Estimated by a model fitted to DFT

formula	symmetry	system	functional	remark	result
bulk 2H-WSe2	-	substitutional Li on the W site next to an empty Se lattice site	ML-predicted HSE06	-	binding energy for E_F pinned at the conduction band's bottom 0.37 eV
4H-SiC	-	complex of the Ta_C substitutional defect and the F interstitial at nearest-neighbour separation	ML-HSE06	shallow levels aren't counted	transition level below conduction band (0/-1) 0.03 eV
α-quartz SiO2	-	P substituting for Si beside Na at a Si site	ML-HSE06	-	energy released by the reaction Na_Si(0) + P_Si(+1) → Na_Si–P_Si(+1) 1.36 eV
wurtzite BeO	P63mc	N_O substitution paired with a Zr atom occupying a Be site	estimated HSE06	-	binding energy (positive if they attract) (N_O(-1) + Zr_Be(-1) → N_O–Zr_Be(-2)) -0.08 eV
diamond-cubic Ge	Fd-3m	nearest-neighbor pair of an extra, interstitial Ni atom and In replacing a Ge atom	surrogate HSE06	-	binding energy (positive if they attract) (In_Ge(-1) + Ni_i(0) + h⁺ → In_Ge–Ni_i(0)) 0.39 eV
HfO2	Pca21	complex of As at an O site and W substituting for Hf	ML-estimated HSE06	-	defect-pair binding energy for As_O(-1) + W_Hf(-4) → As_O–W_Hf(-5) 0.31 eV
periclase (MgO)	-	interstitial H beside substitutional Sc on the Mg sublattice	ML-predicted HSE06	shallow levels aren't counted	thermodynamic +2/0 level above the valence band 4.06 eV
diamond	-	interstitial Cr next to interstitial N	surrogate HSE06	-	neutral complex dissociation energy 4.78 eV
SiGe, ordered as zinc blende (the real alloy is random)	-	gallium atom occupying a silicon site paired with a N_i interstitial	ML-HSE06	-	binding energy for E_F pinned at mid-gap 0.17 eV
InGaZnO4	P2/m	nearest-neighbor pair of a Ta atom occupying a Ga site and a F atom occupying an O site, an ordered alloy	estimated HSE06	-	binding energy (positive if they attract) (Fermi level at mid-gap) -0.74 eV
wurtzite AlN	P63mc	K interstitial immediately neighbouring Zn substituting for Al	estimated HSE06	shallow levels aren't counted	transition level above valence band (+1/0) 0.39 eV
zinc-blende ZnS	F-43m	F_i-Mn_i complex	ML-predicted HSE06	-	binding energy of the +1 complex 1.27 eV
zinc-blende InP	-	As on In's site next to Sr on In's site	estimated HSE06	-	charge-conserving binding energy for As_In(0) + Sr_In(-1) → As_In–Sr_In(-1) 0.37 eV
β-Si3N4	P63/m	nearest-neighbour configuration of the La_Si substitutional defect and Sn occupying one Si site	ML-predicted HSE06	-	binding energy (positive if they attract) (La_Si(-1) + Sn_Si(0) → La_Si–Sn_Si(-1)) -0.04 eV
β-Ga2O3	-	Ge_Ga-Se_O pair	ML-predicted HSE06	-	binding energy associated with Ge_Ga(+1) + Se_O(+4) → Ge_Ga–Se_O(+5) -1.54 eV
GaSb	F-43m	interstitial Ti diffusion, zinc-blende, charge +4	estimated r2SCAN	-	migration energy 1.46 eV
zinc-blende GaAs	F-43m	nearest-neighbor pair of substitutional carbon on the gallium sublattice and boron at a gallium site	estimated HSE06	shallow levels aren't counted	thermodynamic charge transition level (0/-1) from the valence band 1.26 eV
bixbyite In2O3	Ia-3	complex of Na on the In sublattice and a vacancy left by a missing O atom at nearest-neighbour separation	ML-predicted HSE06	shallow levels aren't counted	thermodynamic +2/+1 level above the valence band 0.21 eV
cubic BAs	F-43m	C on As's site next to Na on B's site	ML-estimated HSE06	-	reaction energy gain for C_As(-1) + Na_B(0) → C_As–Na_B(-1) 1.18 eV
ZnSe	F-43m	Re interstitial in the +2 charge state, zinc-blende	ML-estimated HSE06	-	migration barrier 0.81 eV
monoclinic ZrO2	-	single Ga atom replacing Zr immediately neighbouring an interstitial Na atom	surrogate HSE06	-	E_B (neutral) 5.16 eV
hexagonal GeO2	-	nearest-neighbor pair of a Ta_Ge substitution and calcium replacing a germanium atom	ML-HSE06	shallow levels aren't counted	transition level above valence band (0/-1) 2.15 eV
wurtzite GaN	-	substitutional In on the Ga site adjacent to Na occupying one Ga site	ML-predicted HSE06	shallow levels aren't counted	ε(+1/0) referenced to the valence band edge 0.11 eV
TiC	Fm-3m	Ge on the C site paired with a C vacancy, rock-salt	surrogate r2SCAN	-	migration barrier 4.9 eV
molybdenite (MoS2)	P63/mmc	Nb_Mo-Sb_Mo pair	ML-HSE06	-	binding energy (positive if they attract) (between neutral defects) -0.18 eV
Ag	Fm-3m	Sr_Ag + V_Ag complex, fcc	estimated r2SCAN	-	diffusion barrier 1.01 eV
HfSiO4	I41/amd	La in place of one Hf atom next to Sc replacing a Si atom	ML-predicted HSE06	-	association energy for La_Hf(0) + Sc_Si(0) → La_Hf–Sc_Si(0) 0.36 eV
wurtzite ZnO	P6_3mc	vanadium interstitial next to Ag at the Zn position	ML-predicted DFT-HSE06	shallow levels aren't counted	double donor level (2+/1+) above Ev 1.82 eV
α-Al2O3	-	N_i interstitial beside Fe substituting for Al	ML-predicted HSE06	-	binding energy (positive if they attract) (Fe_Al(-1) + N_i(-1) → Fe_Al–N_i(-2)) 0.07 eV
c-Si	-	Cl interstitial next to a vanadium interstitial	estimated HSE06	-	complex binding energy (neutral defects, > 0 is attractive) 1.41 eV
cubic GaP	-	Y on the Ga site next to a vacancy on the P site	ML-estimated HSE06	shallow levels aren't counted	thermodynamic charge transition level (+1/-1) from the valence band 1.1 eV
bixbyite Y2O3	-	In on Y's site next to N on O's site	ML-estimated HSE06	shallow levels aren't counted	E(-1/-2) − E_VBM 5.57 eV